P-6m2 ErIr6Sb4 exhibits an ML-estimated lattice constant c of 5.17 Å.

P4/nmm BaFeAsF datasheet
ML-estimated c lattice parameter (typ.): 8.83 Å